{"compound": "RbAu(SO₄)₂", "space_group": "C2/m", "method": "ML-DFT-HSE06", "electronic contribution to the dielectric constant": 2.8}
{"compound": "Ga₂SeGe", "space_group": "P-4m2", "method": "ML-DFT-HSE06", "electronic contribution to the dielectric constant": 11}
{"compound": "Fe₂Nb₂O₇", "space_group": "C2/m", "method": "ML-HSE06, on the structure from r²SCAN+U", "electronic contribution to the dielectric constant": 4.2}
{"compound": "Al₁₀Si₂O₁₉", "space_group": "Pm", "method": "ML-DFT-HSE06", "electronic contribution to the dielectric constant": 2.6}
{"compound": "Ta₈PoTe₇O₃₂", "space_group": "Pm", "method": "ML-DFT-HSE06", "electronic contribution to the dielectric constant": 4.9}
{"compound": "Be₇FeC₄N₈O₄", "space_group": "P4", "method": "ML-r²SCAN and r²SCAN+rVV10", "electronic contribution to the dielectric constant": 3.8}
{"compound": "KRb3P4O12", "space_group": "Immm", "method": "ML-r²SCAN and r²SCAN+rVV10", "electronic contribution to the dielectric constant": 2.3}
{"compound": "BaGaAlO₄", "space_group": "C2", "method": "ML-DFT-r2SCAN", "electronic contribution to the dielectric constant": 3.0}
{"compound": "MoCl₄", "space_group": "P-1", "method": "ML-DFT-HSE06", "electronic contribution to the dielectric constant": 3.9}
{"compound": "LiAl₂O₄H", "space_group": "R-3m", "method": "ML-DFT-r2SCAN", "electronic contribution to the dielectric constant": 2.9}
{"compound": "Cd₂SiTe₄", "space_group": "Pnma", "method": "ML-DFT-HSE06", "electronic contribution to the dielectric constant": 7.8}
{"compound": "HgMnTeO₆", "space_group": "P321", "method": "ML-DFT-HSE06", "electronic contribution to the dielectric constant": 5.0}
{"compound": "LiLa₂NS₂", "space_group": "C2/c", "method": "ML-DFT-r2SCAN", "optical dielectric constant calculated with r2SCAN": 6.2}
{"compound": "Sc₂MoO₆", "space_group": "Pc", "method": "ML-DFT-HSE06", "electronic contribution to the dielectric constant": 4.9}
{"compound": "AlTe", "space_group": "P6₃/mmc", "method": "ML-DFT-r2SCAN", "optical dielectric constant calculated with r2SCAN": 7.0}
{"compound": "Ba2BN2F", "space_group": "Pnma", "method": "ML-DFT-r2SCAN", "electronic contribution to the dielectric constant": 3.7}
{"compound": "Rb₂KCu₃P₂", "space_group": "R-3m", "method": "ML-r²SCAN and r²SCAN+rVV10", "electronic contribution to the dielectric constant": 6.2}
{"compound": "Rb3NbTeS3", "space_group": "Pnma", "method": "ML-DFT-HSE06", "electronic contribution to the dielectric constant": 3.7}
{"compound": "RhPaO3", "space_group": "Pm-3m", "method": "ML-r²SCANh", "electronic contribution to the dielectric constant": 9}
{"compound": "RbCaI₃", "space_group": "R-3m", "method": "ML-r²SCAN+U+rVV10 and HSE06", "electronic contribution to the dielectric constant": 3.1}
{"compound": "K₂Na₄Be₃Cl₄F₈", "space_group": "P-1", "method": "ML-r²SCAN0", "electronic contribution to the dielectric constant": 2.0}
{"compound": "LuNb2O5N", "space_group": "Pc", "method": "ML-HSE06, on the structure from HSEsol", "ion-clamped dielectric constant from the HSE06 hybrid functional": 5.5}
{"compound": "Na2(NH3)8P3H3", "space_group": "P21/m", "method": "ML-r²SCAN+rVV10 and HSE06", "electronic contribution to the dielectric constant": 2.8}
{"compound": "Zn2Si15TcO22", "space_group": "I4/mmm", "method": "ML-r²SCAN+U and HSE06", "electronic contribution to the dielectric constant": 3.0}